Surrogate-model predictions

surrogate HSE06 gives Te at a site normally held by Si as a nearest neighbour of Cl substituting for Si in silicon a complex binding energy, Cl_Si(0) + Te_Si(+1) → Cl_Si–Te_Si(+1) of 2.23 eV. ML-predicted HSE06 predicts that the Se_O-Y_Zr pair in baddeleyite (ZrO2) has an equilibrium binding energy at the host's own trapped hole's level of 1.22 eV. ML-predicted HSE06 predicts that beryllium in place of one aluminum atom beside an arsenic atom occupying an aluminum site in theta-Al2O3 has a pair binding energy at total charge -1 of 0.16 eV. estimated HSE06 predicts that interstitial copper beside interstitial chlorine in β-Ga2O3 (space group C2/m) has a binding energy for Cl_i(0) + Cu_i(+1) → Cl_i–Cu_i(+1) of 0.43 eV. ML-HSE06 gives interstitial Fe with a single Cl interstitial as its nearest neighbour in C (space group Fd-3m) a binding energy (positive if they attract) (between neutral defects) of 2.3 eV. ML-predicted HSE06 predicts that substitutional Be on the Hf site as a nearest neighbour of substitutional Al on the Hf site in ferroelectric orthorhombic HfO2 has a binding energy with pair and constituents neutral of 1.45 eV. ML-estimated HSE06 gives an extra, interstitial H atom paired with a Li interstitial in 3C-SiC (space group F-43m) a complex binding energy, H_i(-1) + Li_i(+1) → H_i–Li_i(0) of 0.98 eV. ML-HSE06 gives the Re_Ga substitutional defect in the first coordination shell of a single Fe atom replacing Ga in wurtzite GaN a fixed-charge binding energy for Fe_Ga(0) + Re_Ga(0) → Fe_Ga–Re_Ga(0) of 0.61 eV. surrogate HSE06 gives the 1NN complex of Sb occupying one W site with the Li-on-W substitution in 2H-WS2 (space group P63/mmc) a binding energy (positive if they attract) (Li_W(0) + Sb_W(-1) + h⁺ → Li_W–Sb_W(0)) of 0.64 eV. ML-HSE06 predicts that a Li_i interstitial beside interstitial H in wurtzite ZnO (space group P63mc) has a Fermi-level-dependent binding energy at mid-gap of -0.34 eV. surrogate hybrid DFT (HSE06) gives Ba on Ti's site next to interstitial vanadium (V, which isn't a vacancy) in anatase TiO2 (space group I41/amd) a complex binding energy (positive means attraction) for $\mathrm{Ba_{Ti}}$′′ + $\mathrm{vanadium_{i}}^{•}$ → ($\mathrm{Ba_{Ti}}$-$\mathrm{vanadium_{i}}$)′ of 0.42 eV. ML-HSE06 gives the first-neighbour pair formed by interstitial N and the Y_Si substitutional defect in alpha-quartz SiO2 an energy gain upon Y_Si(-1) + N_i(+1) → Y_Si–N_i(0) of 2.21 eV. estimated HSE06 gives a Be_In substitution next to a vacancy on the O site in bixbyite In2O3 a binding energy (positive if they attract) (Be_In(-1) + v_O(+2) → Be_In–v_O(+1)) of 1.74 eV. surrogate HSE06 gives the nearest-neighbour pair of the Zn-on-Ge substitution and substitutional Ga on the Ge site in germanium a binding energy of the neutral pair of -0.11 eV.